tetragonal Sc5Au2Sb (I4/mcm) by ML-r2SCAN → reflectance (550 nm) 40.7 %
monoclinic YMgNi (C2/m) by ML-r2SCAN → reflectance (550 nm) 57.1 %
Zr3Zn3Pd8Rh4 (I4/mmm) by ML-r2SCAN → reflectance (550 nm) 56.7 %
hexagonal Y3Sc6Co8Hg4S24 (P-6m2) by ML-r2SCAN → reflectance (550 nm) 32.5 %
Y3Ru2Ag3 (Cmcm) by ML-r2SCAN → reflectance (550 nm) 56.8 %
rhombohedral Pd6Au2BP (R-3) by ML-r2SCAN → reflectance (550 nm) 53.2 %
rhombohedral SrRuRh2Ga4 (R-3m) by ML-r2SCAN → reflectance (550 nm) 49.8 %
cubic LaMgRh4 (F-43m) by ML-r2SCAN → reflectance (550 nm) 62.4 %
tetragonal O2CuAu3 (P4/mmm) by ML-r2SCAN → reflectance (550 nm) 34.6 %
orthorhombic Y2Pt2Si3 (Cmcm) by ML-r2SCAN → reflectance (550 nm) 47.8 %
monoclinic Ti2Se (P21/m) by ML-r2SCAN → reflectance (550 nm) 51.0 %
tetragonal Pt2InGa (P4/mmm) by ML-r2SCAN → reflectance (550 nm) 51.9 %
orthorhombic La4CuSi3 (Pmm2) by ML-r2SCAN → reflectance (550 nm) 48.4 %
rhombohedral ScMg2Ge4Zn (R-3m) by ML-r2SCAN → reflectance (550 nm) 57.3 %
tetragonal Lu2ScTaGa2Cu8 (P4mm) by ML-r2SCAN → reflectance (550 nm) 51.2 %
tetragonal Sc5HfRh4 (P4/mmm) by ML-r2SCAN → reflectance (550 nm) 46.6 %
orthorhombic SrPtZn2Ga (Imm2) by ML-r2SCAN → reflectance (550 nm) 70.1 %
Y3Pt4Bi4 (R3c) by ML-r²SCAN+rVV10 → reflectance (550 nm) 48.8 %
Nb12Rh3Ir (Pmmm) by ML-r2SCAN → reflectance (550 nm) 67.0 %
tetragonal La2Au3Al4Sn (P-4m2) by ML-r2SCAN → reflectance (550 nm) 53.8 %
tetragonal Sr2CuZn4Al3 (P-4m2) by ML-r2SCAN → reflectance (550 nm) 60.5 %
tetragonal YHf2Al2 (P4/mbm) by ML-r2SCAN → reflectance (550 nm) 41.9 %
Zr12Sc4Ru5 (Pc) by ML-r2SCAN → reflectance (550 nm) 54.1 %
CaAgSn (P-6m2) by ML-r2SCAN → reflectance (550 nm) 57.7 %
tetragonal Mg3Zn8 (P-42c) by ML-r2SCAN → reflectance (550 nm) 80.6 %
rhombohedral YTi6Ga8 (R-3) by ML-r²SCAN+rVV10 → reflectance (550 nm) 50.9 %
triclinic Pd13Ga2 (P-1) by ML-r2SCAN → reflectance (550 nm) 63.9 %
cubic Ag3HfTe4 (P-43m) by ML-r²SCAN+rVV10 → reflectance (550 nm) 21.7 %
SrIr2Ge2 (I4/mmm) by ML-r2SCAN → reflectance (550 nm) 43.3 %
Sr4Ni5Sn4 (R3m) by ML-r2SCAN → reflectance (550 nm) 45.1 %
orthorhombic Ba4CaLa8Al2Zn3 (Pmm2) by ML-r2SCAN → reflectance (550 nm) 62.1 %
tetragonal ZrSrOSe2 (P4/nmm) by ML-r²SCAN+rVV10 → reflectance (550 nm) 27.8 %